At the ML-hybrid DFT (HSE06) level, C10H8Zn3I3N2Ga (space group Pm, no. 6) shows a predicted minimum direct band gap with spin-orbit coupling of 3.32 eV.